- Sr4Sn2NpSbO11F (I4mm): ML-DFT-r2SCAN net magnetization 0.016 T